Neural-network predictions for possibly hypothetical materials (not calculations).

calcium cadmium sulfide (Ca4CdS5) [P-1], V_S[0] center, S-rich by ML-r²SCAN+rVV10 => defect formation energy 4.08 eV
cadmium tin antimonide (CdSnSb2) [I-42d], V_Cd[0] center, Cd-rich by ML-r²SCAN+rVV10 => defect formation energy 1.43 eV
intermetallic HfMg16 [Cmcm], V_Hf[0] center, Hf-rich by ML-r2SCAN meta-GGA => defect formation energy 1.41 eV
In2SeSi [I-42d], V_In[0] center, In-rich by ML-r²SCAN+rVV10 => defect formation energy 2.42 eV
NaAlGe [P4/nmm], neutral Na vacancy, Na-rich by ML-r2SCAN meta-GGA => defect formation energy 1.00 eV
lithium cerium sulfide (Li5Ce3S8) [R-3m], V_S[0] center, S-rich by ML-r2SCAN meta-GGA => defect formation energy 2.44 eV
praseodymium bismuth telluride (PrBiTe3) [R3m], V_Te[0] center, Te-rich by ML-r²SCAN+rVV10 => defect formation energy 2.10 eV
intermetallic MnAu2Zn5 [I4/mmm], V_Mn[0] center, Mn-rich by ML-r2SCAN meta-GGA => defect formation energy 0.51 eV
intermetallic Sr4CuIn3 [Pmm2], V_In[0] center, In-rich by ML-r2SCAN meta-GGA => defect formation energy 1.30 eV
CNO2Sc4 [I4/mmm], V_O[0] center, O-rich by ML-r2SCAN meta-GGA => defect formation energy 6.66 eV
ordered Sc0.25Ga0.75N [C2/c], V_Sc[0] center, Sc-rich by ML-r2SCAN meta-GGA => defect formation energy 9.74 eV
HfPd2Au4 [C2/m], neutral Au vacancy, Au-rich by ML-r2SCAN meta-GGA => defect formation energy 0.98 eV